formula; space group; functional; infrared intensity sum [km/mol]
Rb4FeO3 (rubidium iron oxide); P-1; ML-r²SCAN+U+rVV10 and HSE06; 2556
NbO2Cl2; C2/m; ML-r²SCAN+rVV10 and r²SCAN; 3200
KTlZnB2O5; P-1; ML-r2SCAN meta-GGA; 6819
Ca3InRhO6 (calcium indium rhodium oxide); R-3c; ML-r2SCAN meta-GGA; 6801
Na8PdPt3O8 (sodium palladium platinum oxide); P63/mmc; ML-r2SCAN meta-GGA; 7305
Na5Mg5V2As3O20; P2; ML-r2SCAN meta-GGA; 18555
K2F3 (potassium fluoride); C2/c; ML-r²SCAN and HSE06; 720
In3OsO7 (indium osmium oxide); Cmcm; ML-r²SCAN and HSE06; 12495
Na3AgO2; Ibam; ML-r2SCAN meta-GGA; 1871
Nd3CuSiS7; P63; ML-r2SCAN meta-GGA; 5057
Y6MnSn2S14 (yttrium manganese tin sulfide); P3; ML-r²SCAN and PBEsol+U; 11232
Ca3B3AsCO4; P63/mmc; ML-r2SCAN meta-GGA; 12154
Gd4Hf3ZrZn2O16; P-1; ML-DFT (PBEsol); 23835
AgBiHfS4; P-1; ML-r2SCAN meta-GGA; 3999
Sr2BiInS5 (strontium bismuth indium sulfide); Cmc21; ML-r²SCAN+rVV10 and r²SCAN; 4007
NiGeSe3; C2/m; ML-r²SCAN+rVV10 and r²SCAN; 366
CaAg6F8 (calcium silver fluoride); R-3; ML-r2SCAN meta-GGA; 2842
Sr2LaTaO6 (strontium lanthanum tantalum oxide); C2/m; ML-r2SCAN meta-GGA; 10961
Al2CdTeS3; I-4; ML-r²SCAN+rVV10 and r²SCAN; 2785
KY(BH4)4; P212121; ML-r²SCAN+rVV10 and r²SCAN; 6001
Al2AsP; P-4m2; ML-r²SCAN+rVV10 and r²SCAN; 1699
Na2BiNbO6 (sodium bismuth niobium oxide); P21/c; ML-r2SCAN meta-GGA; 14254
CeOBr; P4/nmm; ML-r²SCAN+U and HSE06; 2129
NiTa2S6 (nickel tantalum sulfide); Cm; ML-r²SCAN+rVV10 and r²SCAN; 1453
NaLa2PaO6 (sodium lanthanum protactinium oxide); P21/c; ML-r2SCAN meta-GGA; 8172
Cs5Al2Ga3; Cmmm; ML-r2SCAN meta-GGA; 868
BaMo2O7 (barium molybdenum oxide); P21/c; ML-r²SCAN and HSE06; 7316
BaAlH5 (barium aluminum hydride); P21/c; ML-r2SCAN meta-GGA; 14702
Rb2O2H2SCl4; Cmc21; ML-r2SCAN meta-GGA; 3665
Ba2ZnAs2O8; P21/c; ML-r2SCAN meta-GGA; 6114
güggenite (Cu2MgO3); -; ML-r²SCAN+U and HSE06; 3306
ScO2H; R-3m; ML-r2SCAN meta-GGA; 4056